ML-r2SCAN+rVV10 gives Br₉F₈Nb₃Nd₃ [P6₃22] a Young's modulus E of 42.2 GPa.

ML-r2SCAN meta-GGA gives Ca₄La₂O₂V₃ [I4/mmm] a Young's modulus E of 79 GPa.

ML-r2SCAN meta-GGA gives CoNi₆Zn [P4/mmm] a Young's modulus E of 248 GPa.

ML-r2SCAN meta-GGA gives C₇Na₈ [P4/mmm] a Young's modulus E of 43.9 GPa.

ML-r2SCAN+D4 gives NbSe₄Ti [C2/m] a Young's modulus E of 65 GPa.

ML-r2SCAN meta-GGA gives Cl₂Er₂O₅Sr₃ [I4/mmm] a Young's modulus E of 93 GPa.

ML-r2SCAN+U predicts that Mg₆MnO₈Sn [P4/mmm] has a Young's modulus E of 220 GPa.

ML-r2SCAN+rVV10 predicts that BiPaTe₄ [P2/m] has a Young's modulus E of 32.3 GPa.

ML-r2SCAN meta-GGA predicts that Sc3MgCu4 [P4/mmm] has a Young's modulus E of 111 GPa.

ML-r2SCAN meta-GGA predicts that Ti4Al3GaSb16 [P-1] has a Young's modulus E of 96 GPa.

ML-r2SCAN+rVV10 gives Sc2CaAl3Bi4 [P-4m2] a Young's modulus E of 53 GPa.

ML-r2SCAN meta-GGA gives Nb3V2Si3 [P63/mcm] a Young's modulus E of 286 GPa.